Rough figures, taken from calculations and perturbed at random.

For the GaAs1−xSbx (x = 0.625)/AlAs1−xSbx (x = 0.3125) heterojunction, coherently strained to (001)-oriented InP, we find the approximate HSE06+SOC electron barrier from the first layer into the second to be about 0.4 eV.
What does approximate hybrid DFT (HSE06) give for the top of the highest hop in which the guest moves of N migration by the vacancy mechanism in TiO2 (P42/mnm, rutile, on O's site, paired with a vacancy of O, charge +1) (remark: The test that the top is a first-order saddle didn't settle)? 1.61 eV.
Estimated transition level above valence band (+1/0) for a Lu–Cu defect pair (Lu_Hf–Cu_i) in monoclinic hafnium(IV) oxide (P2_1/c, No. 14) (approximate PBE0): 2.9 eV.
Checked the approximate DFT (r2SCAN) segregation energy (from the interior of GaAs) for manganese sitting on aluminum or gallium sites where the AlAs layer meets the underlying GaAs(001) (1.56×10¹⁴ per cm²) and got 0.1 eV.
The approximate DFT (r2SCAN) data give the migration barrier (in all three dimensions) for H interstitial migration in lanthanum aluminium oxide (LaAlO3) (R-3c, No. 167, rhombohedral, 1+ charge state) as about 0.32 eV.
If you need the migration barrier (in all three dimensions) for He interstitial migration in titanium (Ti) (P6_3/mmc, No. 194, hcp), approximate DFT (r2SCAN) gives 0.6 eV.
If approximate HSE06+SOC is used for the Ga impurity occupying the Si site with 1 Ti, 1 Ge and 3 Si neighbours at the interface between Si0.5Ge0.5 and amorphous Ti0.50(Si,Ge)0.50 (plane 1, site 2, wide sample 9), the resulting shift of the electron barrier is -0.05 eV.
We report the approximate DFT (r2SCAN) free energy of segregation to grain boundaries for As in Ag at 400 K as about -0.3 eV.
What does approximate DFT (r2SCAN) give for the binding energy (positive if they attract) (v_Al(-3) + v_O(+1) → v_Al–v_O(-2)) of an aluminum–oxygen divacancy (V_Al–V_O) in theta-aluminum(III) oxide (remark: v_Al(-3) may not be converged)? about 2.93 eV.
The approximate hybrid DFT (HSE06) result for the transition level above valence band (+1/0) of a S–S defect pair (S_Si–S_Si) in elemental silicon-I is about 0.8 eV.
